Approximate values from a learned model for real and hypothetical materials (not first-principles results):

Calculations on the (061) facet of Ag2SiTe2S (#36) with ML-r2SCAN meta-GGA yield a surface energy of 0.21 J/m2. With ML-r2SCAN meta-GGA, we obtain for the (041) facet of TiNiH3 (#63) a surface energy of 1.28 J/m2. Calculations on the (001) facet of Bi3As2Se (#139) with ML-r2SCAN meta-GGA yield a surface energy of 0.21 J/m2. Calculations on the (011) facet of Ca2BaSi2 (#71) with ML-r2SCAN meta-GGA yield a surface energy of 0.63 J/m2.